Surrogate-model predictions

At the ML-estimated r2SCAN+rVV10 level, Pm-3m MgAu(110) on P-43m Cu3NbSe4(110) (remark: this method failed a lab check: work of separation) shows a work of separation of 0.9 J/m².

At the ML-estimated r2SCAN+rVV10 level, NiAs(101̄1) [P6₃/mmc] grown on ZrPtGe(001) [Pnma] shows a work of separation of 2.7 J/m².

At the ML-estimated r2SCAN+rVV10 level, Pnma LaGaO3(100) on F-43m AlSb(110) shows a work of separation of 1.2 J/m².

At the ML-estimated r2SCAN+rVV10 level, NbRh₃(111) [Pm3̄m] grown on Ac₂O₃(0001) [P3̄m1] (remark: this method failed a lab check: work of separation) shows a work of separation of 2 J/m².

At the ML-estimated r2SCAN+rVV10 level, Y₂C(101̄4) [R3̄m] grown on RbDyO₂(101̄4) [R3̄m] (remark: this method failed a lab check: work of separation) shows a work of separation of 1.9 J/m².

According to ML-estimated r2SCAN+rVV10, Pm-3n Mo3Ga(111) on P63/mmc Sm(0001) has a work of separation of 3.6 J/m².

At the ML-estimated r2SCAN+rVV10 level, ScNiSb(110) [F4̄3m] grown on CsAuCl₃(112) [I4/mmm] shows a work of separation of 1.8 J/m².

At the ML-estimated r2SCAN+rVV10 level, Pm-3m HfIr3(111) on R-3c Cr2O3(0001) (remark: this method failed a lab check: work of separation) shows a work of separation of 2.8 J/m².